Surrogate-model predictions for real and hypothetical materials (not calculations):

With ML-r2SCAN+rVV10, we obtain for monolayer α-In2Se3 (tetrahedral In down) on In(101) an ideal work of separation (unrelaxed) of 0.32 J/m^2.
Calculations on Y4SnO4Se4(2 0 -1) (space group C2/m, #12) (from the bulk band edges) with ML-r²SCAN yield an IP of 5.66 eV.
Calculations on P4/mmm Sr2Nb5O9(001) on Cc Cu2SiS3(010) with ML-r2SCAN+rVV10 with HSE06 band edges (remark: this method failed a lab check) yield an n-type Schottky barrier height of 0.95 eV.
With ML-r2SCAN+rVV10, we obtain for FeAl3Si2(100) [Pbcn] on YPd3(111) [Pm-3m] (remark: this method failed a lab check) a work of separation W_sep of 3.30 J/m^2.